# Values estimated by a neural network for possibly hypothetical materials

We ran ML-r2SCAN shifted to the HSE06 gap on Ge<sub>2</sub>O<sub>7</sub>Pb<sub>2</sub>Rb<sub>2</sub> in P-3m1 and found that its predicted absorption edge offset above E<sub>g</sub> is 0.180 eV.
We ran ML-r2SCAN on BaO<sub>9</sub>V<sub>4</sub> in P4/n (T = 300 K) and found that its heat-capacity-weighted anharmonic linewidth (% of frequency) is 1.57.
We ran ML-HSE06 on Ag3NbO4 in I-42m and found that its refraction index is 2.01.
We ran ML-r2SCAN+rVV10 shifted to the HSE06 gap on C<sub>6</sub>H<sub>8</sub>O<sub>6</sub> in C2/c and found that its refractive index n (λ = 589 nm) is 1.60.
We ran ML-r2SCAN on the (110) surface of Ba2OSe in I-42d and found that its predicted surface band gap is 2.12 eV.
When CS<sub>5</sub>SrZr<sub>3</sub> in Pnma is calculated with ML-r2SCAN shifted to the HSE06 gap, the long-wavelength index of refraction is 2.95.
We ran ML-HSE06 on Cr<sub>4</sub>Li<sub>3</sub>Mn<sub>8</sub>NaO<sub>24</sub> in P6<sub>3</sub>mc and found that its largest atomic magnetic moment is 3.19 μ_B.
When B<sub>2</sub>CFe<sub>3</sub>Ge<sub>2</sub>TiY in Pm is calculated with ML-r2SCAN, the elastic constant C<sub>33</sub> is 263 GPa.
We ran ML-r2SCAN on LaPd<sub>7</sub>Sb<sub>2</sub> in I4/mmm and found that its ε″ (interband, 1.5 eV) is 20.2.
We ran ML-r2SCAN+rVV10 on AgSSe<sub>2</sub>SrY in P2 and found that its elastic constant C<sub>44</sub> is 26.8 GPa.
We ran ML-r2SCAN+U on Ce<sub>2</sub>FeO<sub>4</sub> in Fd-3m and found that its CB1–CB2 separation within the CBM spin channel is 0.15 eV.
When Cl<sub>8</sub>Rb<sub>2</sub>Te in C2/m is calculated with ML-r2SCAN+SOC, the spin-orbit-induced spin splitting in the conduction band is 0.0 meV.
When Ga<sub>2</sub>Hf<sub>6</sub>Pt in P-62m is calculated with ML-r2SCAN, the wavelength of the dip in R(λ) is 610 nm.
When Na3MnGa2Ir3SeS9 in P-3 is calculated with ML-r2SCAN, the CB1–CB2 separation within the CBM spin channel is 0.09 eV.
When In<sub>12</sub>N<sub>21</sub>Sc<sub>4</sub>W<sub>3</sub> in Cm is calculated with ML-r2SCAN, the specific isochoric heat capacity c<sub>v</sub> at T = 298 K is 0.320 J/g·K.
We ran ML-r2SCAN on F<sub>8</sub>InIr<sub>2</sub> in C2/m and found that its 550 nm reflectance is 9.8 %.
When NiO<sub>8</sub>S<sub>2</sub>Sr in C2/m is calculated with ML-r2SCAN+U, the vib. free energy (298 K) is 64 meV atom⁻¹.
When Si<sub>2</sub>VY in P6<sub>3</sub>/mmc is calculated with ML-r2SCAN, the elastic modulus is 182 GPa.
When FeOCl-type ClHfN is calculated with ML-r2SCAN+rVV10 shifted to the HSE06 gap, the long-wavelength index of refraction is 2.20.
We ran ML-vdW-DF3-opt2 on Na2Ge2Te4H4PtPb in P21/m and found that its ρ<sub>calc</sub> is 5.89 g/cm3.
When Ga2Cd3Al2 in C2/m is calculated with ML-r2SCAN, the width of the hyperbolic region is 0.000 eV.
When amorphous Fe<sub>0.64</sub>Zr<sub>0.19</sub>P<sub>0.17</sub> is calculated with ML-r2SCAN (remark: a learned potential made the glass), the mean coordination number ⟨r⟩ is 12.1.
When AgIn<sub>3</sub> in Pmmn is calculated with ML-r2SCAN, the incompressibility K is 52 GPa.
We ran ML-HSE06 on BaVSe4 in P1 and found that its bandgap calculated with spin–orbit coupling (SOC) is 1.30 eV.